Estimates, from a fitted model

The ML-estimated transverse velocity of Ba₀.₉₂Ni₄Sb₈.₇₆Sn₃.₂₄, for what it's worth, is 2.4 km/s.